CsBr(110)/Ge(110) stack; ML-r2SCAN+rVV10 with HSE06 band edges; valence band discontinuity ΔEv (positive if higher in CsBr): -3.14 eV
Fm-3m NaI(100) on P63/mmc InGaO3(0001); ML-r2SCAN+rVV10 with HSE06 band edges; valence band discontinuity ΔEv (positive if higher in NaI): 1.83 eV
CsCl(110)/SnTe(110) stack; ML-r2SCAN+rVV10 with HSE06 band edges; valence band discontinuity ΔEv (positive if higher in CsCl): -3.24 eV
Bi₂TeO₆(010)/Cu₂ZnGeTe₄(001) stack; ML-r2SCAN+rVV10 with HSE06 band edges; valence band discontinuity ΔEv (positive if higher in Bi₂TeO₆): -2.31 eV
MgF₂(110)/WO₃(001) stack; ML-r2SCAN+rVV10 with HSE06 band edges; valence band discontinuity ΔEv (positive if higher in MgF₂): -2.09 eV
Ca₄P₂O(110)/SrMg₂N₂(0001) stack; ML-r2SCAN+rVV10 with HSE06 band edges; valence band discontinuity ΔEv (positive if higher in Ca₄P₂O): 0.57 eV
InSb(100)/MgF₂(100) stack; ML-r2SCAN+rVV10 with HSE06 band edges; valence band discontinuity ΔEv (positive if higher in InSb): 6.94 eV
CaCd₂P₂(101̄1)/NaBr(100) stack; ML-r2SCAN+rVV10 with HSE06 band edges; valence band discontinuity ΔEv (positive if higher in CaCd₂P₂): 3.02 eV
R-3 ZnGeO3(0001) on I-42d CuInS2(101); ML-r2SCAN+rVV10 with HSE06 band edges; valence band discontinuity ΔEv (positive if higher in ZnGeO₃): -2.08 eV
RuS₂(100)/Sb₂S₃(100) stack; ML-r2SCAN+rVV10 with HSE06 band edges; valence band discontinuity ΔEv (positive if higher in RuS₂): -0.04 eV
LiBr(100)/La₂O₂S(011̄1) stack, fit 2; ML-r2SCAN+rVV10 with HSE06 band edges; valence band discontinuity ΔEv (positive if higher in LiBr): -0.78 eV
BaMoO₄(101)/InS(010) stack; ML-r2SCAN+rVV10 with HSE06 band edges; valence band discontinuity ΔEv (positive if higher in BaMoO₄): -1.77 eV
CeO₂(110)/LaOS(110) stack; ML-r2SCAN+rVV10 with HSE06 band edges; valence band discontinuity ΔEv (positive if higher in CeO₂): -2.50 eV
MgF₂(100)/BiOBr(001) stack; ML-r2SCAN+rVV10 with HSE06 band edges; valence band discontinuity ΔEv (positive if higher in MgF₂): -3.54 eV
Pm-3m BaZrO3(100) on P42/mbc SeO2(100); ML-r2SCAN+rVV10 with HSE06 band edges; valence band discontinuity ΔEv (positive if higher in BaZrO₃): 2.89 eV
InPO₄(011)/ZnO(112̄0) stack; ML-r2SCAN+rVV10 with HSE06 band edges; valence band discontinuity ΔEv (positive if higher in InPO₄): -1.08 eV
P4/nmm WO3(001) on F-43m SiC(100); ML-r2SCAN+rVV10 with HSE06 band edges; valence band discontinuity ΔEv (positive if higher in WO₃): -1.15 eV
ZrOS(110)/SrTa₄O₁₁(112̄0) stack; ML-r2SCAN+rVV10 with HSE06 band edges; valence band discontinuity ΔEv (positive if higher in ZrOS): 1.51 eV
AlInN₂(010) [wurtzite (10-10)]/SrSiO₃(111̄) stack; ML-r2SCAN+rVV10 with HSE06 band edges; valence band discontinuity ΔEv (positive if higher in AlInN₂): 2.39 eV
LaSb₅O₁₂(101̄1)/LaN(100) stack; ML-r2SCAN+rVV10 with HSE06 band edges; valence band discontinuity ΔEv (positive if higher in LaSb₅O₁₂): -2.80 eV
Be₂C(111)/NaI(100) stack; ML-r2SCAN+rVV10 with HSE06 band edges; valence band discontinuity ΔEv (positive if higher in Be₂C): 2.48 eV
Pb₃O₄(110)/HfGeTe₄(010) stack, fit 2; ML-r2SCAN+rVV10 with HSE06 band edges; valence band discontinuity ΔEv (positive if higher in Pb₃O₄): -1.20 eV
Ag₂ZnSnS₄(001)/Si₂N₂O(110) stack, fit 2; ML-r2SCAN+rVV10 with HSE06 band edges; valence band discontinuity ΔEv (positive if higher in Ag₂ZnSnS₄): 1.09 eV
PbI₂(0001) [4H polytype]/Mg₂Si(111) stack; ML-r2SCAN+rVV10 with HSE06 band edges; valence band discontinuity ΔEv (positive if higher in PbI₂): -2.70 eV